Estimated by a model fitted to DFT

ceria (CeO2) (Fm-3m), substitutional C impurity at the O site neighboring a F interstitial defect by surrogate HSE06 hybrid DFT (remark: shallow levels aren't counted) => transition level above valence band (+3/+1) 2.39 eV
ZrO2 (P42/nmc), vanadium migration by the interstitial mechanism, tetragonal, charge +5 by surrogate r2SCAN meta-GGA => migration barrier 2.15 eV
α-Al2O3 (R-3c), N on O's site next to Nb on Al's site by ML-predicted HSE06 hybrid DFT (remark: shallow levels aren't counted) => transition level above valence band (+2/+1) 1.05 eV
quartz (O2Si) (P3_221), substitutional Li impurity at the Si site neighboring a C interstitial defect by ML-HSE06 hybrid DFT => binding energy (positive if they attract) (Li_Si(0) + C_i(+2) → Li_Si–C_i(+2)) 4.88 eV
wurtzite GaN, substitutional Sb impurity at the Ga site neighboring a substitutional Sn impurity at the Ga site by ML-predicted HSE06 hybrid DFT (remark: shallow levels aren't counted) => transition level below conduction band (+2/+1) 0.22 eV
wurtzite AlN (P6_3mc), substitutional In impurity at the Al site neighboring a substitutional Si impurity at the N site by ML-estimated HSE06 hybrid DFT => binding energy (positive if they attract) (Fermi level at the conduction band's bottom) 0.22 eV
monoclinic Ga2O3, substitutional Li impurity at the Ga site neighboring a Ga self-interstitial by ML-predicted HSE06 hybrid DFT (remark: shallow levels aren't counted) => transition level above valence band (+3/+2) 0.27 eV
diamond cubic Si (Fd-3m), Se on Si's site next to interstitial vanadium (V, which isn't a vacancy) by ML-HSE06 hybrid DFT => binding energy (positive if they attract) (between neutral defects) 1.23 eV
diamond-cubic Ge, substitutional C neighboring substitutional Te by ML-HSE06 hybrid DFT => binding energy (positive if they attract) (C_Ge(0) + Te_Ge(+2) + e⁻ → C_Ge–Te_Ge(+1)) 0.17 eV
monoclinic HfO2, substitutional Ba impurity at the Hf site neighboring a substitutional P impurity at the Hf site by estimated HSE06 hybrid DFT => binding energy (positive if they attract) (between neutral defects) 4.18 eV
2H-MoS2, substitutional Mg impurity at the Mo site neighboring a Cl interstitial defect by ML-HSE06 hybrid DFT => binding energy (positive if they attract) (Mg_Mo(0) + Cl_i(+1) → Mg_Mo–Cl_i(+1)) 1.36 eV
sinoite (N2OSi2), substitutional Sr impurity at the Si site neighboring a Cl interstitial defect by ML-predicted HSE06 hybrid DFT (remark: shallow levels aren't counted) => transition level above valence band (-2/-3) 4.14 eV